Within ML-r2SCAN meta-GGA, the (010) facet of monoclinic ZrV2O7 (zirconium pyrovanadate) (space group No. 15) is found to have an ionization energy of 8.41 eV. Within ML-r2SCAN meta-GGA, the (113) surface of Ca3AgSi3 (space group C2/m) is found to have a workfunction of 3.48 eV.